{"formula": "EuIrIn", "sg": "Pnma", "xc": "ML-r2SCAN meta-GGA", "shear modulus [GPa]": 30.2}
{"formula": "Y3Sc3Cu3Sb8Au3", "sg": "I-43d", "xc": "ML-r2SCAN meta-GGA", "shear modulus [GPa]": 40.7}
{"formula": "Ti2CSe", "sg": "P63/mmc", "xc": "ML-r2SCAN meta-GGA", "shear modulus [GPa]": 127}
{"formula": "Na2OsF7", "sg": "P63mc", "xc": "ML-r2SCAN meta-GGA", "shear modulus [GPa]": 12.6}
{"formula": "Li3ThMg6Ag3Ge5", "sg": "P63mc", "xc": "ML-r2SCAN meta-GGA", "shear modulus [GPa]": 41.8}
{"formula": "ScTaSi2Sb2", "sg": "P-6m2", "xc": "ML-r2SCAN meta-GGA", "shear modulus [GPa]": 63}
{"formula": "Dy2AlGe2", "sg": "P4/mbm", "xc": "ML-r2SCAN meta-GGA", "shear modulus [GPa]": 57}
{"formula": "CsRbSb10S16", "sg": "P63/mmc", "xc": "ML-r2SCAN+rVV10", "shear modulus [GPa]": 12.4}